Properties predicted by machine learning for known or invented materials.

ML-r²SCAN run on orthorhombic Li3Nb2Cu3Se8 (I222) finished: high-frequency relative permittivity = 5.3
ML-r2SCAN+U and HSE06 run on CoMn2O4 (I41/amd) finished: high-frequency relative permittivity = 4.9
ML-HSE06 run on hexagonal BaMg2Ga6O12 (P-6) finished: high-frequency relative permittivity = 3.6
ML-HSE06, on the structure from r2SCAN+U run on monoclinic Ca2V3O9 (Cc) finished: high-frequency relative permittivity = 3.9
ML-r²SCAN run on orthorhombic O5N6 (Imm2) finished: high-frequency relative permittivity = 2.5
ML-r²SCAN run on Y7Sc8Al16MoO48 (C2221) finished: high-frequency relative permittivity = 3.9
ML-HSE06 run on tetragonal ZnIrTa2O8 (P-421m) finished: high-frequency relative permittivity = 5.8
ML-HSE06 run on monoclinic Ba2Ni(PO4)2 (P21/c) finished: high-frequency relative permittivity = 2.8
ML-r²SCAN run on monoclinic Ga5As3S3 (C2/m) finished: ion-clamped dielectric constant (r²SCAN) = 8.0
ML-r2SCANh run on CaY3Mg2Al8N13 (P4) finished: high-frequency relative permittivity = 4.9
ML-HSE06 run on monoclinic AgNb(SiO4)2 (C2/m) finished: high-frequency relative permittivity = 4.5
ML-r²SCAN run on monoclinic Sr3SbH4N5 (C2/m) finished: ion-clamped dielectric constant (r²SCAN) = 4.4
ML-r2SCAN and r2SCAN+rVV10 run on rhombohedral N2Te2S (R-3m) finished: high-frequency relative permittivity = 16
ML-r2SCAN and HSE06 run on monoclinic Be3Ga2Si6O18 (P21) finished: high-frequency relative permittivity = 2.4
ML-r²SCAN run on monoclinic ZnAgAl3S6 (P21/m) finished: high-frequency relative permittivity = 5.0
ML-r²SCAN run on monoclinic BiTaSe4 (C2/c) finished: ion-clamped dielectric constant (r²SCAN) = 14
ML-r²SCAN run on rhombohedral Ga2Ru2Se3S3 (R-3) finished: ion-clamped dielectric constant (r²SCAN) = 12
ML-r²SCAN run on Eu(ClO4)3 (P21) finished: high-frequency relative permittivity = 3.0
ML-HSE06, on the structure from r2SCAN+U run on NiMn2F6 (R3) finished: high-frequency relative permittivity = 2.3
ML-r²SCAN run on monoclinic BiAgRuO4 (P21) finished: ion-clamped dielectric constant (r²SCAN) = 10
ML-HSE06 run on rhombohedral K2Mo2O7 (dipotassium dimolybdate) (R32) finished: high-frequency relative permittivity = 2.7
ML-HSE06 run on monoclinic Mg3Mo2O7 (Cc) finished: high-frequency relative permittivity = 4.8
ML-r2SCAN+U and HSE06 run on orthorhombic CaCo8F18 (Pbcn) finished: high-frequency relative permittivity = 2.3
ML-r2SCAN and r2SCAN+rVV10 run on BeZnH2C2F4 (P-3m1) finished: high-frequency relative permittivity = 2.4
ML-r²SCAN run on orthorhombic KRbHgGe (Pmn21) finished: high-frequency relative permittivity = 9
ML-HSE06 run on rhombohedral LuScCl6 (R-3) finished: high-frequency relative permittivity = 3.1
ML-r²SCAN run on tetragonal NdTeF (P4/nmm) finished: ion-clamped dielectric constant (r²SCAN) = 7.5
ML-r2SCAN and r2SCAN+rVV10 run on orthorhombic Rb2LiAs (Cmcm) finished: high-frequency relative permittivity = 5.3
ML-r²SCAN run on CuInSi4As4 (Iba2) finished: ion-clamped dielectric constant (r²SCAN) = 14
ML-HSE06 run on hexagonal NdP3O9·3H2O (P-6) finished: high-frequency relative permittivity = 2.5
ML-HSE06, on the structure from r2SCAN+rVV10 run on PbSO3 (P21/m) finished: HSE06 electronic dielectric constant = 4.0
ML-HSEsol run on tetragonal Ba2AsF (I41/amd) finished: high-frequency relative permittivity = 6.0